HfRhSi [#189] by ML-r2SCAN -> ratio of absorption cross-section to particle volume for a small sphere suspended in water at wavelengths of 700 to 1350 nm 4.66 μm²/μm³
Cu6Ag2As2Pd13 [#12] by ML-r2SCAN -> ratio of absorption cross-section to particle volume for a small sphere suspended in water at wavelengths of 700 to 1350 nm 4.46 μm²/μm³
Nb3Pd2Ga4 [C2/m] by ML-r2SCAN -> ratio of absorption cross-section to particle volume for a small sphere suspended in water at wavelengths of 700 to 1350 nm 4.51 μm²/μm³
Zr12Sc6Co9RuPt2 [#186] by ML-r2SCAN -> ratio of absorption cross-section to particle volume for a small sphere suspended in water at wavelengths of 700 to 1350 nm 4.15 μm²/μm³
Fe6Pd3PbO4 [Fmm2] by ML-r2SCAN -> ratio of absorption cross-section to particle volume for a small sphere suspended in water at wavelengths of 700 to 1350 nm 6.65 μm²/μm³
V2W4Mn [#166] by ML-r2SCAN -> ratio of absorption cross-section to particle volume for a small sphere suspended in water at wavelengths of 700 to 1350 nm 3.66 μm²/μm³
SrLa2Rh [#160] by ML-r2SCAN -> ratio of absorption cross-section to particle volume for a small sphere suspended in water at wavelengths of 700 to 1350 nm 7.44 μm²/μm³
CrMnPd4Ga2 [P4/mmm] by ML-r2SCAN -> ratio of absorption cross-section to particle volume for a small sphere suspended in water at wavelengths of 700 to 1350 nm 5.51 μm²/μm³